formula; space group; theory; remark; result
amorphous N0.44Ta0.32Cl0.24 (ρ = 1.967 g/cm³); -; ML-r²SCAN+rVV10; a learned potential made the glass; Young's modulus 88 GPa
KHo2CuSe4; Pbam; ML-r²SCAN+rVV10; -; shear modulus 29.4 GPa
Hf4PdAl; I422; ML-r2SCAN; -; formation energy -0.38 eV per atom
stack with a mixed oxide of scandium (50%) and titanium (50%) between amorphous SiO2 and amorphous HfO2; -; ML-r2SCAN; "a learned potential made the glass; this method failed a lab check; the HfO2 is largely crystalline"; threshold shift -0.070 V